# Neural-network predictions for materials that may not exist

Formula & Symmetry & System & Theory & Remark & Result \\
\hline
a-ZrO2-Nb2O5 (molar ratio 78:22) & - & - & ML-r2SCAN & a learned potential made the glass & low-frequency dielectric constant 23.8 \\
HfTl2GeMoO8 & R3, rhombohedral & - & ML-HSE06 & - & predicted band gap E_g 2.62 eV \\
LaSeF (0001) (P63/mmc)/BN (0001) (P63/mmc) heterointerface, lattice match 2 & - & - & ML-r²SCAN+rVV10 with HSE06 band edges & - & valence band offset E_v(film) − E_v(substrate) 2.19 eV \\
Sr3TaTi4O12 & Im-3 & (100) surface & ML-r2SCAN & - & surface energy γ 1.35 J/m^2 \\